Estimated by a model fitted to DFT

film of Ga2O3(0001) [R-3c] on Bi2GeTe4(0001) [R-3m] by ML-r2SCAN+rVV10 -> ideal work of separation (W_sep) 0.36 J/m2
Fe(110) on Ga2O3(11−20) (corundum structure) by ML-r2SCAN+rVV10 (remark: this method failed a lab check: a work of adhesion's change between two substrates) -> separation work 2.15 J/m2
film of NbP(001) [I41md] on ScSi(010) [Cmcm] by ML-r2SCAN+rVV10 -> ideal work of separation (W_sep) 2.99 J/m2
Pm-3n V3Sb(110) on P63/mmc BaAgSb(10-10) by ML-r2SCAN+rVV10 (remark: this method failed a lab check: work of separation) -> ideal work of separation (W_sep) 1.75 J/m2
film of YbHg(111) [Pm-3m] on TmAu(111) [Pm-3m] by ML-r2SCAN+rVV10 -> ideal work of separation (W_sep) 2.6 J/m2
film of Cu2ZnGeTe4(100) [I-4] on Li3N(11-20) [P6/mmm] by ML-r2SCAN+rVV10 -> ideal work of separation (W_sep) 1.36 J/m2
film of Mg(0001) [P63/mmc] on Dy(10-10) [P63/mmc] by ML-r2SCAN+rVV10 -> ideal work of separation (W_sep) 1.54 J/m2
film of Zr(10-11) [P63/mmc] on MoO2(100) [P21/c] by ML-r2SCAN+rVV10 -> ideal work of separation (W_sep) 3.48 J/m2
film of B6As(01-12) [R-3m] on AgScO2(0001) [R-3m] by ML-r2SCAN+rVV10 -> ideal work of separation (W_sep) 1.72 J/m2
P63/mmc Pt2B(0001) on Pnma PbCl2(001) by ML-r2SCAN+rVV10 (remark: this method failed a lab check: work of separation) -> ideal work of separation (W_sep) 0.93 J/m2
film of NiB(010) [Cmcm] on KHoS2(10-14) [R-3m] by ML-r2SCAN+rVV10 (remark: this method failed a lab check: work of separation) -> ideal work of separation (W_sep) 1.02 J/m2
film of Nb(110) [Im-3m] on CaZnF4(001) [I41/a] by ML-r2SCAN+rVV10 (remark: this method failed a lab check: work of separation) -> ideal work of separation (W_sep) 1.67 J/m2